Estimated by a model fitted to DFT

{"compound": "B2 TiTc(110)/tetragonal CdZnTe2(100) [zincblende (110)] stack", "method": "ML-r²SCAN+rVV10", "remark": "this method failed a lab check: work of separation", "interfacial work of separation [J/m²]": 1.96}
{"compound": "cubic SrMg(111)/hexagonal Ru(0001) stack", "method": "ML-r²SCAN+rVV10", "interfacial work of separation [J/m²]": 2.62}
{"compound": "Pm-3m LuMg(100) on Pm-3n Nb3Au(100)", "method": "ML-r²SCAN+rVV10", "interfacial work of separation [J/m²]": 3.49}
{"compound": "Pm-3m SmRh(100) on I4/mcm Zr2Si(001)", "method": "ML-r²SCAN+rVV10", "interfacial work of separation [J/m²]": 4.88}